Rough figures, taken from calculations and perturbed at random.

Approximate hybrid DFT (HSE06) predicts the binding energy of the complex (isolated defects minus complex) for neutral pair from neutral constituents for a divacancy (V2) in silicon-I to be 2.27 eV.
For C on O's site next to Ti on Hf's site in HfO2 (Pca21), the approximate hybrid DFT (HSE06) binding energy of the complex (isolated defects minus complex) for neutral pair from neutral constituents is 1.67 eV.
The approximate hybrid DFT (HSE06) result for the binding energy of the complex (isolated defects minus complex) for neutral pair from neutral constituents of the O vacancy neighboring a substitutional F impurity at the O site in beta-gallium(III) oxide (C2/m, No. 12) is 0.0 eV.
Q: What is the approximate hybrid DFT (HSE06) binding energy of the complex (isolated defects minus complex) for neutral pair from neutral constituents for Zr on Hf's site next to interstitial O in monoclinic HfO2 (P21/c)? A: about 0.1 eV.
If you need the binding energy of the complex (isolated defects minus complex) for neutral pair from neutral constituents for Ca on Hf's site next to In on Hf's site in monoclinic HfO2 (P21/c) (remark: the host may rearrange around Ca_Hf–In_Hf(0); the host may rearrange around Ca_Hf(0)), approximate hybrid DFT (HSE06) gives 0.8 eV.
According to approximate hybrid DFT (HSE06), the binding energy of the complex (isolated defects minus complex) for neutral pair from neutral constituents for a substitutional P impurity at the N site neighboring a substitutional O impurity at the N site in alpha-gallium nitride equals 0.2 eV.
Estimated binding energy of the complex (isolated defects minus complex) for neutral pair from neutral constituents for a vacancy of Ti next to interstitial H in anatase TiO2 (I41/amd) (remark: the host may rearrange around v_Ti–H_i(0); the host may rearrange around v_Ti(0)) (approximate hybrid DFT (HSE06)): 2.4 eV.
The value we adopt for the approximate hybrid DFT (HSE06) binding energy of the complex (isolated defects minus complex) for neutral pair from neutral constituents of a Ga substitutional neighboring a Bi substitutional in c-silicon is 2.1 eV.
The approximate hybrid DFT (HSE06) data give the binding energy of the complex (isolated defects minus complex) for neutral pair from neutral constituents for an O self-interstitial neighboring a substitutional Hf impurity at the In site in InGaZnO4 (IGZO) (P2/m, No. 10, ordered alloy structure) as 0.81 eV.
Evaluating the binding energy of the complex (isolated defects minus complex) for neutral pair from neutral constituents for a F interstitial defect neighboring a monovacancy in diamond-cubic germanium with approximate hybrid DFT (HSE06) gives about 2.10 eV.
The approximate hybrid DFT (HSE06) functional places the binding energy of the complex (isolated defects minus complex) for neutral pair from neutral constituents for the O vacancy neighboring a substitutional N impurity at the O site in cuprite copper(I) oxide at 0.35 eV.
Our approximate hybrid DFT (HSE06) estimate of the binding energy of the complex (isolated defects minus complex) for neutral pair from neutral constituents for interstitial F next to interstitial F in α-quartz SiO2 (P3221) (remark: the host may rearrange around F_i–F_i(0); F_i can rearrange into a lower defect) is 2.19 eV.
Next is a F interstitial defect neighboring a Ga substitutional in silicon-I, where approximate hybrid DFT (HSE06) puts the binding energy of the complex (isolated defects minus complex) for neutral pair from neutral constituents at about 2.30 eV.
Going by approximate hybrid DFT (HSE06), the binding energy of the complex (isolated defects minus complex) for neutral pair from neutral constituents for N on S's site next to O on S's site in 2H-MoS2 (P63/mmc) (remark: N_S–O_S(0) has its parts in two layers) should be about -0.05 eV.
For the binding energy of the complex (isolated defects minus complex) for neutral pair from neutral constituents of the Si vacancy neighboring a substitutional O impurity at the C site in 4H-silicon carbide (remark: v_Si can rearrange into a lower defect), approximate hybrid DFT (HSE06) yields 4.80 eV.
With approximate hybrid DFT (HSE06), the binding energy of the complex (isolated defects minus complex) for neutral pair from neutral constituents for a substitutional Zr impurity at the Al site neighboring a substitutional Hf impurity at the Al site in w-aluminum nitride is 1.0 eV.
